- Sb(0001) on Sr-terminated SrZrO3(101) (orthorhombic perovskite structure): ML-r²SCAN+rVV10 (remark: this method failed a lab check) separation work 0.36 J/m^2
- Cu3Au(111) on LaScO3(100) (orthorhombic perovskite structure): ML-r²SCAN+rVV10 with HSE06 band edges Schottky barrier to the conduction band 2.62 eV